Surrogate-model predictions

Pd(100) on Sb<sub>2</sub>Te<sub>3</sub>(0001) was studied in estimated r2SCAN+rVV10 (remark: this method failed a lab check: work of separation), where its work of separation equals 1.79 J/m².

Within estimated r2SCAN+rVV10, Ga(010) on a C(0001) (graphite structure) substrate (remark: this method failed its lab check) is found to have a work of separation of 0.28 J/m².

Within estimated r2SCAN+rVV10, Au(001) on a NbSi<sub>2</sub>(0001) (C40 structure) substrate (remark: this method has passed no lab check, and failed one on pairs that react) is found to have a work of separation of 2.85 J/m².

Co(0001) on a N-terminated Ti<sub>3</sub>AlN(001) (antiperovskite structure) substrate was studied in estimated r2SCAN+rVV10 (remark: this method has passed no lab check, and failed one on pairs that react), where its work of separation equals 3.48 J/m².

V(110) on a W<sub>2</sub>B(101) (CuAl2 structure) substrate was studied in estimated r2SCAN+rVV10 (remark: this method has passed no lab check, and failed one on pairs that react), where its work of separation equals 5.65 J/m².

CuS(0001) on Ti<sub>3</sub>Al(0001) was studied in estimated r2SCAN+rVV10, where its work of separation equals 4.36 J/m².

Within estimated r2SCAN+rVV10, Na<sub>2</sub>Te(111) on SnSe<sub>2</sub>(0001) is found to have a work of separation of 0.26 J/m².

VN(100) on YMg(100) was studied in estimated r2SCAN+rVV10, where its work of separation equals 2.21 J/m².